Machine-learning estimates, not calculations

Fm-3m PtSn2(110) on I-42m Cu2CdSnTe4(001) by surrogate r²SCAN+rVV10 (remark: this method failed a lab check: work of separation) => work of separation per unit area 0.73 J/m^2
trigonal SrMg₂Bi₂(101̄1) deposited on orthorhombic LaGaO₃(100) by surrogate r²SCAN+rVV10 => work of separation per unit area 1.27 J/m^2
cubic Nb(111) deposited on tetragonal CaGeN₂(110) by surrogate r²SCAN+rVV10 (remark: this method failed a lab check: work of separation) => work of separation per unit area 3.14 J/m^2
I4/mmm In(001) on P63/mmc Zn(0001) by surrogate r²SCAN+rVV10 => work of separation per unit area 0.99 J/m^2
rhombohedral Bi₃Se₄(0001) deposited on TiSi₂(010) (Fddd) by surrogate r²SCAN+rVV10 => work of separation per unit area 1.37 J/m^2
monoclinic TaON(100) deposited on cubic LiI(111) by surrogate r²SCAN+rVV10 => work of separation per unit area 0.54 J/m^2
Sr-terminated SrSnO₃(010) (orthorhombic perovskite structure)/Sc(0001) interface by surrogate r²SCAN+rVV10 (remark: this method failed a lab check: a work of adhesion's change between two substrates) => interface separation energy 1.75 J/m^2
Ga(010) on HfO2(001) (baddeleyite structure) by surrogate r²SCAN+rVV10 (remark: this method failed a lab check: a work of adhesion's change between two substrates) => interface separation energy 1.09 J/m^2
tetragonal Pt₂Si(100) deposited on tetragonal Ir₃Si(110) by surrogate r²SCAN+rVV10 => work of separation per unit area 4.17 J/m^2
cubic Rh₂P(100) deposited on cubic Co₂FeAl(100) by surrogate r²SCAN+rVV10 => work of separation per unit area 5.53 J/m^2
orthorhombic CaTi₂O₄(010) deposited on rhombohedral NaScO₂(101̄4) by surrogate r²SCAN+rVV10 (remark: this method failed a lab check: work of separation) => work of separation per unit area 1.4 J/m^2
tetragonal CuAlTe₂(110) deposited on cubic PbS(110) by surrogate r²SCAN+rVV10 => work of separation per unit area 0.92 J/m^2
Pm-3m TbZn(100) on I4/mcm Cr5B3(001) by surrogate r²SCAN+rVV10 => work of separation per unit area 4.31 J/m^2
I4/mmm WSi2(101) on I4/mmm VNi3(101) by surrogate r²SCAN+rVV10 => work of separation per unit area 4.7 J/m^2
tetragonal PbF₄(001) deposited on cubic MgO(100) by surrogate r²SCAN+rVV10 => work of separation per unit area 1.1 J/m^2
cubic Fe₃Si(110) deposited on orthorhombic CsPbBr₃(010) by surrogate r²SCAN+rVV10 (remark: this method failed a lab check: work of separation) => work of separation per unit area 0.92 J/m^2